# Properties predicted by machine learning (not calculations)

## Na<sub>6</sub>I<sub>5</sub>Br (C2/m)
ML-HSE results
high-frequency dielectric constant ε<sub>∞</sub>: 3.17

## Mg<sub>2</sub>HfO<sub>4</sub> (C2/m), carbon replacing oxygen
ML-HSE results
remark: further charges may be stable
transition level ε(-/0) measured from the VBM: 3.22 eV